Surrogate-model predictions

Calculations on N interstitial carrying total charge -2 in 4H-SiC with estimated r2SCAN yield a migration barrier of 2 eV.
With surrogate HSE06, we obtain for substitutional Mg on the La site immediately neighbouring one Cu atom in an interstitial position in rhombohedral LaAlO3 (remark: shallow levels aren't counted) a transition level above valence band (+1/0) of 2.61 eV.
With estimated HSE06, we obtain for interstitially diffusing Ni carrying total charge +2 in ZnSe in F-43m (zinc-blende) a long-range migration barrier of 0.57 eV.
With surrogate r2SCAN, we obtain for the interstitial Pt atom with charge +2 in GeO2 (rutile) an activation energy for migration of 1.23 eV.
Calculations on the Cd_Si-Ti_Hf complex in hafnon, HfSiO4 with ML-predicted HSE06 yield a charge-conserving binding energy for Cd_Si(0) + Ti_Hf(0) → Cd_Si–Ti_Hf(0) of 0.68 eV.
Calculations on Ni on W's site next to Ta on W's site in 2H-WSe2 in P63/mmc with surrogate HSE06 (remark: shallow levels aren't counted) yield a transition level above valence band (0/-1) of 0.14 eV.
With ML-HSE06, we obtain for the V_Ga-Be_i pair in wurtzite GaN in P63mc (remark: shallow levels aren't counted) a transition level below conduction band (+2/+1) of 3.18 eV.
With ML-HSE06, we obtain for In occupying one Al site as a nearest neighbour of Zr at a site normally held by Al in θ-Al2O3 an energy lowering upon pairing, In_Al(0) + Zr_Al(-1) → In_Al–Zr_Al(-1) of 0.41 eV.
Calculations on C on Si's site next to Mg on Si's site in beta-Si3N4 with surrogate HSE06 yield a neutral binding energy of 1.6 eV.
Calculations on K on Si's site next to interstitial F in α-quartz SiO2 with ML-estimated HSE06 yield a binding energy for K_Si(+1) + F_i(+1) → K_Si–F_i(+2) of 1.64 eV.
With ML-estimated HSE06, we obtain for a nearest-neighbor pair of a Zr atom occupying a Ca site and a Zr_Ca substitution in fluorite CaF2 (remark: shallow levels aren't counted) a ε(-1/-2) − E_V of 9.11 eV.
Calculations on Si on O's site next to interstitial Cl in wurtzite ZnO with ML-estimated HSE06 yield a charge-neutral pair binding energy of 0.85 eV.
With surrogate HSE06, we obtain for a nearest-neighbor pair of a H interstitial and Ca at a Zn site in ZnTe in F-43m a binding energy in the neutral charge state of 0.27 eV.
Calculations on C on Si's site next to P on Si's site in c-Si with surrogate HSE06 yield a binding energy (positive if they attract) (C_Si(0) + P_Si(+1) + e⁻ → C_Si–P_Si(0)) of -0.09 eV.
With ML-estimated r2SCAN, we obtain for Mo migration by the interstitial mechanism in Ga2O3 in C2/m (β-phase, charge +6) a long-range migration barrier of 1.88 eV.
Calculations on a single Si atom replacing Mo with Cl substituting for S as its nearest neighbour in bulk 2H-MoS2 with ML-predicted HSE06 yield a complex binding energy for total charge 0 of 0.9 eV.